Formula & Symmetry & Theory & Bulk modulus [GPa] \\
\hline
NaRhS & R$\bar{3}$, rhombohedral & ML-r2SCAN+rVV10 & 64 \\
Zr$_3$Ni$_4$B$_4$N$_3$ & I4/mmm, tetragonal & ML-DFT-r2SCAN & 254 \\
BaCa3Pd4Rh2W8 & P4/mmm & ML-DFT-r2SCAN & 97 \\
ErBiRuOF$_7$ & C2/c, monoclinic & ML-r2SCAN+rVV10 & 99 \\
Ba$_2$AgGa$_2$ & C2/m, monoclinic & ML-DFT-r2SCAN & 29.4 \\
LiSiC$_2$ & F$\bar{4}$3m, cubic & ML-DFT-r2SCAN & 128 \\
Hf$_2$Pt$_2$In & P4$_2$/mnm, tetragonal & ML-DFT-r2SCAN & 165 \\
Li$_2$MgGa & P4/nmm, tetragonal & ML-DFT-PBEsol & 36.5 \\
Sc$_{12}$HfNi$_6$ & Im$\bar{3}$, cubic & ML-DFT-r2SCAN & 78 \\
ordered K$_{0.25}$Rb$_{0.75}$Al$_3$Sn$_{0.75}$Ge$_{0.25}$Sb$_2$ & No. 40 & ML-DFT-r2SCAN & 37.6 \\
Mg$_2$Rh$_9$Zn & P4/mmm, tetragonal & ML-DFT-r2SCAN & 201 \\
Cs₂KZn₃B₃O₉ & #146 & ML-DFT-r2SCAN & 57 \\
Sm$_3$Ru$_2$Ga$_3$ & Cmcm, orthorhombic & ML-DFT-r2SCAN & 89 \\
BaMgGa12Cu3Si & I-4m2 & ML-DFT-r2SCAN & 72 \\
IrPd$_2$In$_3$ & P4/mmm, tetragonal & ML-DFT-r2SCAN & 154 \\
LaMgAg$_4$ & C2/m, monoclinic & ML-DFT-r2SCAN & 69 \\
Sc14HgZn & P-6m2 & ML-DFT-r2SCAN & 60 \\
Nb4InPdO10 & P1 & ML-DFT-r2SCAN & 140 \\
Ag15AuMo8O32 & Iba2 & ML-DFT-r2SCAN & 61 \\
Ca2Rh2In3Ga & R32 & ML-DFT-r2SCAN & 71 \\
NdYSc2O6 & Pm & ML-DFT-r2SCAN & 175 \\
TlTaWO$_6$ & Ima2, orthorhombic & ML-DFT-r2SCAN & 105 \\
La$_5$TlSe$_8$ & P2$_1$/c, monoclinic & ML-DFT-r2SCAN & 51.7 \\
Y$_3$C$_7$B$_2$ & R$\bar{3}$m, rhombohedral & ML-DFT-r2SCAN & 166 \\
Ga$_2$Te$_3$ & R$\bar{3}$, rhombohedral & ML-r2SCAN+rVV10 & 20.5 \\
Sn$_2$AuZn & P2$_1$/m, monoclinic & ML-DFT-r2SCAN & 70 \\
Ni$_6$Sb & R$\bar{3}$m, rhombohedral & ML-DFT-r2SCAN & 193 \\
Zr$_3$Sn$_3$Ge$_2$Al & P$\bar{6}$2m, hexagonal & ML-DFT-r2SCAN & 100 \\
AcIn2S & Cmcm & ML-r2SCAN+D4 & 55 \\
HfBa$_2$CdBi$_2$ & I$\bar{4}$2d, tetragonal & ML-r2SCAN+rVV10 & 36.5 \\
C$_8$H$_{10}$KNO$_6$S & C2/c, monoclinic & ML-r2SCAN+rVV10 & 18.8 \\
Ac$_2$CuSbC$_2$S$_3$ & Pnma, orthorhombic & ML-DFT-r2SCAN & 67 \\